Os(0001) on top of OsO2(110); ML-r2SCAN+rVV10 (remark: this method failed a lab check); work of separation: 2.56 J m⁻²
Rh(001) on top of V-terminated V3Si(111); ML-r2SCAN+rVV10 (remark: this method failed a lab check); work of separation: 5.57 J m⁻²
Al(111) on top of MgTiO3(0001); ML-r2SCAN+rVV10 (remark: this method failed a lab check); work of separation: 0.86 J m⁻²
Cu(111) on top of β-silicon nitride-type Si3N4(0001); ML-r2SCAN+rVV10 (remark: this method failed a lab check); work of separation: 1.70 J m⁻²
Pb(111) on top of LiYF4(101); ML-r2SCAN+rVV10 (remark: this method failed a lab check); work of separation: 0.27 J m⁻²
NiAl(110) on TiSi(001) (FeB structure); ML-r2SCAN+rVV10 (remark: this method failed a lab check); work of separation: 2.82 J m⁻²
Pb(111) on top of Mo-terminated SrMoO3(001); ML-r2SCAN+rVV10 (remark: this method failed a lab check); work of separation: 0.96 J m⁻²
Cu3Au(111) on TiSi(001) (FeB structure); ML-r2SCAN+rVV10 (remark: this method failed a lab check); work of separation: 2.83 J m⁻²